Estimates, from a fitted model

ML-estimated linear thermal expansion coefficient [10⁻⁶/K]
NbN0.26P0.8: 7.3
cubic Cu0.5Zn0.5O [Fm-3m]: 11.5
GeS3: 18.9
ReZrO4: 4.5
ScCrTeO6: 5.7
Er2CS: 10.1
MgNb2Te: 10.1
cubic Ru3Al [Pm-3m]: 9.2